Machine-learning estimates, not calculations

1. HfO2 (space group Pca21), W on Hf's site next to W on Hf's site: ML-HSE06 hybrid DFT (remark: shallow levels aren't counted) transition level ε(2+/1+) measured from the VBM 3.34 eV